Crystal  Functional  Remark  Work of separation [J/m²]
NiTiO3(0001)/MoSe2(0001) junction  ML-r2SCAN+rVV10  this method failed a lab check  0.5
Pnnm NiSb2(101) on P21/c Pd7Se2(001)  ML-r2SCAN+rVV10  this method failed a lab check  2.1
P63/mmc AuSn(10-10) on P63/mmc Cr2AlC(0001)  ML-r2SCAN+rVV10  this method failed a lab check  3.1
P63/mmc Co(10-11) on Fm-3m CeO2(111)  ML-r2SCAN+rVV10  this method failed a lab check  2.0
NbO(100)/AlTi4N3(0001) junction  ML-r2SCAN+rVV10  this method failed a lab check  4.3
TbAs(100)/MgSe2(100) junction  ML-r2SCAN+rVV10  this method failed a lab check  0.7
F-43m ZnSe(110) on P2/c ScNbO4(110)  ML-r2SCAN+rVV10  this method failed a lab check  0.5
Ba3GeO(010)/Cu2WS4(001) junction  ML-r2SCAN+rVV10  this method failed a lab check  0.7
Ta3AlC2(0001)/orthorhombic CsPbBr3(010) junction, fit 2  ML-r2SCAN+rVV10  this method failed a lab check  1.8
Pd(111)/InP(100) junction  ML-r2SCAN+rVV10  this method failed a lab check  3.2
ScGe(111)/B13C2(0001) junction  ML-r2SCAN+rVV10  this method failed a lab check  3.1
hexagonal CdS(10-10)/Cu(100) junction  ML-r2SCAN+rVV10  this method failed a lab check  1.4
ZnPdF6(01-12)/Cu2S(100) junction  ML-r2SCAN+rVV10  this method failed a lab check  0.7
Ba2ZrO4(001)/GaP(110) junction  ML-r2SCAN+rVV10  this method failed a lab check  0.6
Bi2In4S9(001)/GeSb2Te4(0001) junction  ML-r2SCAN+rVV10  this method failed a lab check  0.3
tetragonal HfO2(101)/Ti3Al(10-10) junction  ML-r2SCAN+rVV10  this method failed a lab check  2.7